# A fitted model's guesses for materials that may not exist

Formula & Theory & Remark & Density [g/cm³] \\
\hline
amorphous Sn68Sc32 oxide & ML-r2SCAN+rVV10 & a learned potential made the glass & 5.8 \\
glassy (B₂O₃)₀.₆₃₈(Al₂O₃)₀.₀₈₆(MgO)₀.₁₇₂(SiO₂)₀.₁₀₃ & ML-r2SCAN+rVV10 & a learned potential made the glass & 2.1 \\
glassy As₂₃Sb₂₁Te₅₆ & ML-r2SCAN+rVV10 & a learned potential made the glass & 5.7 \\
glassy (TiO₂)₀.₆₇₅(Al₂O₃)₀.₁₉₉(La₂O₃)₀.₁₂₆ & ML-r2SCAN+rVV10 & a learned potential made the glass & 4.3 \\
amorphous Si$_{23.6}$Zr$_{7.9}$Mg$_{2.7}$O$_{65.8}$ & ML-r2SCAN+rVV10 & a learned potential made the glass & 3.0 \\
amorphous Zr63Hf30La7 oxide & ML-r2SCAN+rVV10 & a learned potential made the glass & 6.7 \\
amorphous Si67Te33 oxynitride with 71% N & ML-r2SCAN+rVV10 & a learned potential made the glass & 3.9 \\
glassy (SnO₂)₀.₆₀₉(ZnO)₀.₃₀₄(Al₂O₃)₀.₀₆(Ga₂O₃)₀.₀₂₇ & ML-r2SCAN+rVV10 & a learned potential made the glass & 6.0 \\
glassy (TiO₂)₀.₄₈(B₂O₃)₀.₁₁₇(SiO₂)₀.₂₀₁(HfO₂)₀.₂₀₁ & ML-r2SCAN+rVV10 & a learned potential made the glass & 4.3 \\
glassy (Al₂O₃)₀.₃₄₂(BaO)₀.₃₆₂(SiO₂)₀.₂₉₅ & ML-r2SCAN+rVV10 & a learned potential made the glass & 3.6 \\
amorphous Nb70Sr24Y6 oxide & ML-r2SCAN+rVV10 & a learned potential made the glass & 4.6 \\
glassy (B₂O₃)₀.₂₅₃(BaO)₀.₄₀₃(SiO₂)₀.₂₉₉(Y₂O₃)₀.₀₄₅ & ML-r2SCAN+rVV10 & a learned potential made the glass & 3.8 \\
amorphous Co50Y33Al17 oxide & ML-r2SCAN+rVV10 & a learned potential made the glass & 5.0 \\
amorphous P15Sb10Mg5Te70 & ML-r2SCAN+rVV10 & a learned potential made the glass & 5.4 \\
amorphous Zn60Sn26Ge14 oxide & ML-r2SCAN+rVV10 & a learned potential made the glass & 5.8 \\
glassy (Al₂O₃)₀.₅₃₈(TiO₂)₀.₄₆₂ & ML-r2SCAN+rVV10 & a learned potential made the glass & 3.4 \\